Surrogate-model predictions

Calculations on one H atom in place of a host Si atom immediately neighbouring the Cu_i defect in diamond cubic Si [Fd-3m] with estimated HSE06 yield an energy released by the reaction H_Si(-1) + Cu_i(+1) → H_Si–Cu_i(0) of 0.9 eV.
Calculations on a nearest-neighbor pair of interstitial Cr and a Mg atom occupying an Al site in α-Al2O3 with ML-estimated HSE06 yield a charge-neutral pair binding energy of 5.35 eV.
With surrogate HSE06, we obtain for lithium substituting for zinc paired with substitutional titanium on the zinc sublattice in InGaZnO4 [P2/m] (an ordered alloy) a binding energy of the +1 complex of 0.88 eV.
Calculations on interstitial N with the H_i defect as its nearest neighbour in HfO2 [Pca21] with ML-predicted HSE06 yield a fixed-charge binding energy for H_i(+1) + N_i(+1) → H_i–N_i(+2) of 0.13 eV.
With surrogate HSE06, we obtain for the nearest-neighbour pair of In occupying one Zr site and substitutional Fe on the Hf site in HfZrO4 [Pc] (an ordered alloy) a binding energy of the neutral pair of 0.46 eV.
Calculations on Si at a site normally held by Ga immediately neighbouring Lu substituting for Ga in cubic GaAs with estimated HSE06 yield a binding energy (positive if they attract) (between neutral defects) of 0.06 eV.
Calculations on a single Ge atom replacing C directly beside Al on the Si sublattice in 4H-SiC with ML-predicted HSE06 yield a binding energy (positive if they attract) (between neutral defects) of 0.89 eV.
With ML-HSE06, we obtain for Mg on Ge's site next to interstitial F in germanium a binding energy for Mg_Ge(-2) + F_i(+1) → Mg_Ge–F_i(-1) of 1.31 eV.
Calculations on Ta at a site normally held by B next to one Si atom in place of a host B atom in bulk hexagonal BN with surrogate HSE06 yield a complex binding energy with E_F at the valence band's top of -1.45 eV.
Calculations on the Al_Mo-Ta_Mo complex in bulk 2H-MoS2 with ML-estimated HSE06 yield a binding energy (positive if they attract) (Fermi level at the valence band's top) of -0.12 eV.
Calculations on an As atom occupying a N site paired with a Sc atom occupying an Al site in wurtzite AlN with estimated HSE06 yield a binding energy with the Fermi level at the valence band's top of 0.66 eV.
Calculations on an extra, interstitial oxygen atom beside oxygen in place of one arsenic atom in zinc-blende BAs with ML-estimated HSE06 yield a charge-neutral pair binding energy of 1.24 eV.